The ML-estimated mean atomic volume of Ti0.15Mn0.85SnF6 is roughly 14.85 Å³ per atom.